Formula  Symmetry  Case  Theory  Result
Zn2AgPt3Mg3  P-62m  -  ML-r2SCAN  rms band velocity at the Fermi level 8.7 ×10⁵ m/s
In2PF3  P-3  -  ML-r²SCAN+U shifted to the HSE06 gap  photon energy hν at the 10 per micron onset of direct absorption 2.74 eV
CsVO6S  P2_12_12_1  -  ML-r2SCAN  E 32.3 GPa
BiYTe3  Pnma  -  ML-r2SCAN  r²SCAN bandgap excluding SOC 1.26 eV
SrCdSe2  Pna2_1  at 300 K  ML-r2SCAN  constant-volume volumetric heat capacity ρc_v 1.27 MJ/(m³ K)
PuNpRb2S4  P2/m  -  ML-r2SCAN  energy spacing of the two uppermost valence bands 0.451 eV
tetragonal CuGaSe2(110) covered by tetragonal Ga2AsP(112) [zincblende (110)]  -  -  ML-r²SCAN+rVV10  d_min (film–substrate) 2.25 Å
W2MgNa2O8  P-1  at 300 K  ML-r²SCAN+U  Wigner coherence term as a percentage of total κ_L 19.6